# Predictions of a model fitted to DFT (not calculations)

| compound | symmetry | theory | remark | result |
|---|---|---|---|---|
| crystalline NiW on amorphous Al2O3, with 4.5 interfacial O atoms per nm² | - | ML-r²SCAN | a learned potential made the glass | unrelaxed work of adhesion 2.13 J/m² |
| AuBa2LiP2 | P-6m2 | ML-r2SCAN+rVV10 | - | enthalpy of formation -1.10 eV/atom |
| Cs2FLaO12Sb4 | R-3 | ML-r2SCAN+rVV10 | - | electron effective mass 0.52 m0 |
| monolayer ZrNCl on CuZn(110) | - | ML-r2SCAN+rVV10 | - | rigid work of separation 0.28 J/m² |
| LaRh2(100)/cubic ZnS(110) contact | - | ML-r2SCAN+rVV10 with HSE06 band edges | this method failed a lab check | ΦBn 1.44 eV |
| amorphous Sb85Sr15 oxide | - | ML-r²SCAN | a learned potential made the glass | ΔE_form -1.97 eV/atom |
| amorphous Ge34Se40Te26 | - | ML-r2SCAN+rVV10 | a learned potential made the glass | per-atom formation energy -0.09 eV/atom |
| Mo3Ni2O8 | P63mc | ML-r2SCAN+U and HSE06 | - | εs 11.6 |